orthorhombic ZrSi39C40 (space group Pmm2), (0 1 0)-oriented surface by ML-r2SCAN meta-GGA -> specific surface energy 2.9 J/m2
LaYNi2Ga2 (space group P-3m1) by ML-r2SCAN meta-GGA -> rigidity modulus 18 GPa
Te0.5Ca0.16Se0.16As0.11Si0.07 glass by ML-r2SCAN+D3 (remark: a learned potential made the glass) -> formation energy E_f -0.3 eV per atom
interface of In0.25Ga0.75As0.3125P0.6875 with ZnSe, (001) orientation, at the in-plane lattice constant of Ge by ML-HSE06+SOC (remark: this method failed a lab check) -> Ev(In0.25Ga0.75As0.3125P0.6875) - Ev(ZnSe) 0.6 eV
amorphous Hf43Ti33Zr24 oxide by ML-r2SCAN+rVV10 (remark: a learned potential made the glass) -> ΔEf -3.6 eV per atom
interface between amorphous B0.8Ge0.2O1.6 and GaN by ML-r2SCAN with hybrid band edges (remark: a learned potential made the glass; this method failed a lab check) -> Ec(B0.8Ge0.2O1.6) - Ec(GaN) 3.6 eV
Cu(110)/single-layer TiS3 junction by ML-r2SCAN+rVV10 with HSE06 band edges (remark: this method failed a lab check) -> φBn 0.2 eV
Rh(001) on BaO-ended BaSnO3(001) (cubic perovskite structure) by ML-r2SCAN+rVV10 with HSE06 band edges -> φBn -0.1 eV
tetragonal potassium tetraborate (space group I4_1cd) by ML-r2SCAN meta-GGA -> ion-clamped dielectric constant (r²SCAN) 2.4
tetragonal MnZnCuTc3As2P (space group P4/mmm) by ML-r2SCAN meta-GGA -> formation energy -0.3 eV per atom
trigonal BaHgScBi2 (space group P-3m1) by ML-r2SCAN meta-GGA -> bulk modulus 41 GPa
amorphous Ho2Zr2O7 on Ge by ML-r2SCAN with hybrid band edges (remark: a learned potential made the glass; this method failed a lab check; 4f levels left out) -> Ec(Ho2Zr2O7) - Ec(Ge) 2.5 eV
BaPtWO6 (space group P312) by ML-HSE06 hybrid DFT -> estimated band gap Eg 3.2 eV
monoclinic C9H13NO4 (space group P2_1), temperature: 300 by ML-r2SCAN meta-GGA -> Tr(κL)/3 of the isotopically pure material at 300 K (BTE, r2SCAN functional) 1.3 W/m-K
Lu0.57Hf0.28Al0.15O1.64 glass by ML-r2SCAN with HSE06's shift (remark: a learned potential made the glass; this method failed a lab check) -> estimated Tauc gap 5.4 eV
Pt(111) on YTaO4(−111) (M′-fergusonite structure) by ML-r2SCAN+rVV10 with HSE06 band edges -> φBn 2.7 eV
orthorhombic Mn6ZrSi (space group Amm2) by ML-r2SCAN meta-GGA -> plasma energy 2.2 eV
monoclinic Na3Fe4CrO9 (space group C2/c) by ML-r2SCAN+rVV10 -> electron effective mass 6 mₑ
Mo(110)/single-layer SnS junction by ML-r2SCAN+rVV10 with HSE06 band edges (remark: this method failed a lab check) -> φBn 0.9 eV
interface of CdTe with MgTe0.75Se0.25, (110) orientation, at the in-plane lattice constant of InSb by ML-HSE06+SOC (remark: this method failed a lab check) -> Ev(CdTe) - Ev(MgSe0.25Te0.75) 0.7 eV
tetragonal TlAg3BiTe3Pb2Se3 (space group P4mm) by ML-r2SCAN+rVV10 -> bulk modulus 49 GPa
BaSeO4 (space group P21/c) by ML-HSE06 hybrid DFT -> high-frequency dielectric constant 2.8
orthorhombic SiNCl (space group Pca2_1), (0 1 0)-oriented surface, from the bulk band edges by ML-r2SCAN+rVV10 -> ionization energy 7.8 eV
triclinic Na4TcO5 (space group P-1) by ML-r2SCAN meta-GGA -> static εr 13